Machine-learning estimates for known or invented materials (not first-principles results).

[ML-r2SCAN+rVV10] As7 Mg6 Mo1 P7 (space group #146): predicted Eg = 0.47 eV
[ML-DFT-r2SCAN] V₃Ge/InP(100) stack: specific interfacial energy = 0.24 J/m2